Estimates for ideal, clean interfaces

Sr3V2O8 (0001) (R-3m) covered by TiSi2 (010) (Fddd)
functional: ML-r2SCAN+rVV10
remark: this method failed a lab check: work of separation
work of separation: 1 J/m²

SiC2N4 (111) (Pn-3m) covered by HfRu (100) (Pm-3m)
functional: ML-r2SCAN+rVV10
remark: this method failed a lab check: work of separation
work of separation: 2.2 J/m²